Bi4Sn3O12 [No. 7], substitutional Pb impurity at the Bi site (Pb_Bi), in the growth that favours it most | ML-r²SCAN with HSE06 band edges (remark: further charges may be stable) | formation energy (EF = Eg/2): 0.18 eV
Sc2S3 (scandium sesquisulfide) [No. 70], substitutional Sr impurity at the Sc site (Sr_Sc), in the growth that favours it most | ML-r²SCAN with HSE06 band edges (remark: further charges may be stable) | formation energy (EF = Eg/2): 1.37 eV
GeSiS4 [No. 82], substitutional Sc impurity at the Ge site (Sc_Ge) | an ML model of the study of a defect (r²SCAN, against HSE06's band edges) (remark: further charges may be stable) | energy of formation of the defect with the Fermi energy at the gap centre, in the growth limit that favours it: 1.16 eV
TlCuVO4 [No. 1], substitutional Ho impurity at the Tl site (Ho_Tl), in the growth that favours it most | ML-r²SCAN with HSE06 band edges (remark: further charges may be stable) | formation energy (EF = Eg/2): 1.87 eV
BaHfGe3O9 [No. 188], Ge vacancy (V_Ge), in the growth that favours it most | ML-r²SCAN with HSE06 band edges (remark: further charges may be stable) | formation energy (EF = Eg/2): 5.37 eV
La4N2Se3 [C2/c], Zr on La's site, in the growth that favours it most | ML-r²SCAN+rVV10 with HSE06 band edges (remark: further charges may be stable) | formation energy (EF = Eg/2): 0.36 eV
MgCd2ZnSe4 [No. 82], substitutional Na impurity at the Cd site (Na_Cd) | an ML model of the study of a defect (r²SCAN+rVV10, against HSE06's band edges, with one trapped carrier's self-interaction removed) (remark: further charges may be stable) | energy of formation of the defect with the Fermi energy at the gap centre, in the growth limit that favours it: 0.61 eV
CaBi2ZrS6 [No. 5], H in an interstitial position (H_i) | an ML model of the study of a defect (r²SCAN, against HSE06's band edges) (remark: further charges may be stable) | energy of formation of the defect with the Fermi energy at the gap centre, in the growth limit that favours it: 0.76 eV
AlPO4 (aluminium phosphate) [No. 2], P antisite on the Al site (P_Al), in the growth that favours it most | ML-r²SCAN with HSE06 band edges (remark: further charges may be stable) | formation energy (EF = Eg/2): 2.09 eV
SrAl2O4 (strontium aluminate) [No. 173], H in an interstitial position (H_i), in the growth that favours it most | ML-r²SCAN with HSE06 band edges (remark: further charges may be stable) | formation energy (EF = Eg/2): 0.99 eV
YScO3 (yttrium scandate) [No. 73], S in an interstitial position (S_i) | an ML model of the study of a defect (r²SCAN, against HSE06's band edges) (remark: further charges may be stable) | energy of formation of the defect with the Fermi energy at the gap centre, in the growth limit that favours it: 3.60 eV
ScNiBi [F-43m], interstitial C, in the growth that favours it most | ML-r²SCAN with HSE06 band edges (remark: further charges may be stable) | formation energy (EF = Eg/2): 3.91 eV
Na2LiSc4Se11 [Cm], Se vacancy, in the growth that favours it most | ML-r²SCAN+rVV10 with HSE06 band edges (remark: further charges may be stable) | formation energy (EF = Eg/2): 0.31 eV
In6Se7 [No. 11], substitutional S impurity at the Se site (S_Se), in the growth that favours it most | ML-r²SCAN+rVV10 with HSE06 band edges (remark: further charges may be stable) | formation energy (EF = Eg/2): 0.07 eV
YMgAlSe4 [No. 74], substitutional P impurity at the Se site (P_Se), in the growth that favours it most | ML-r²SCAN+rVV10 with HSE06 band edges (remark: further charges may be stable) | formation energy (EF = Eg/2): 1.51 eV
Ba3Nb2O2(PO4)4 [No. 2], substitutional N impurity at the O site (N_O), in the growth that favours it most | ML-r²SCAN with HSE06 band edges (remark: further charges may be stable) | formation energy (EF = Eg/2): 2.20 eV
Y4V2O11 [No. 2], substitutional F impurity at the O site (F_O), in the growth that favours it most | ML-r²SCAN with HSE06 band edges (remark: further charges may be stable) | formation energy (EF = Eg/2): -0.48 eV
BaSrZr2O6 [No. 4], Zr vacancy (V_Zr), in the growth that favours it most | ML-r²SCAN with HSE06 band edges (remark: further charges may be stable) | formation energy (EF = Eg/2): 2.08 eV
InSiTe3 [P-31m], interstitial F | an ML model of the study of a defect (r²SCAN+rVV10, against HSE06's band edges) (remark: further charges may be stable) | energy of formation of the defect with the Fermi energy at the gap centre, in the growth limit that favours it: 1.22 eV
Sr3MgPtO6 [No. 167], Mg antisite on the Pt site (Mg_Pt), in the growth that favours it most | ML-r²SCAN with HSE06 band edges (remark: further charges may be stable) | formation energy (EF = Eg/2): -0.17 eV
Pa6O13(TeO3)2 [No. 176], Te self-interstitial (Te_i), in the growth that favours it most | ML-r²SCAN+rVV10 with HSE06 band edges (remark: further charges may be stable) | formation energy (EF = Eg/2): 2.62 eV
MgSiAs2 [I-42d], Zn on Mg's site, in the growth that favours it most | ML-r²SCAN with HSE06 band edges (remark: further charges may be stable) | formation energy (EF = Eg/2): 0.05 eV
MgCd2ZnTe4 [No. 82], substitutional Al impurity at the Zn site (Al_Zn), in the growth that favours it most | ML-r²SCAN+rVV10 with HSE06 band edges (remark: further charges may be stable) | formation energy (EF = Eg/2): -0.09 eV
RbMg2InTe4 [No. 8], Mg antisite on the In site (Mg_In), in the growth that favours it most | ML-r²SCAN+rVV10 with HSE06 band edges (remark: further charges may be stable) | formation energy (EF = Eg/2): 0.22 eV
SnSiS4 [I-4], Sn vacancy, in the growth that favours it most | ML-r²SCAN with HSE06 band edges (remark: further charges may be stable) | formation energy (EF = Eg/2): 2.16 eV
Sr9Sn3O2 [P-3m1], interstitial H | an ML model of the study of a defect (r²SCAN, against HSE06's band edges) (remark: further charges may be stable) | energy of formation of the defect with the Fermi energy at the gap centre, in the growth limit that favours it: 0.15 eV
AgCuGa2O4 [No. 187], P in an interstitial position (P_i), in the growth that favours it most | ML-r²SCAN with HSE06 band edges (remark: further charges may be stable) | formation energy (EF = Eg/2): 6.87 eV
MgHg3S4 [Cmc21], Mg vacancy, in the growth that favours it most | ML-r²SCAN+rVV10 with HSE06 band edges (remark: further charges may be stable) | formation energy (EF = Eg/2): 1.49 eV
ZrTiZn4O8 [No. 65], substitutional Sb impurity at the Zr site (Sb_Zr), in the growth that favours it most | ML-r²SCAN with HSE06 band edges (remark: further charges may be stable) | formation energy (EF = Eg/2): -0.86 eV
Sm6In2Te3S9 [No. 59], In vacancy (V_In), in the growth that favours it most | ML-r²SCAN with HSE06 band edges (remark: further charges may be stable) | formation energy (EF = Eg/2): 1.68 eV
BaMg2N2 [No. 140], Mg self-interstitial (Mg_i), in the growth that favours it most | ML-r²SCAN with HSE06 band edges (remark: further charges may be stable) | formation energy (EF = Eg/2): 1.81 eV
HgSb2F12 [No. 2], substitutional O impurity at the Sb site (O_Sb), in the growth that favours it most | ML-r²SCAN+rVV10 with HSE06 band edges (remark: further charges may be stable) | formation energy (EF = Eg/2): 5.83 eV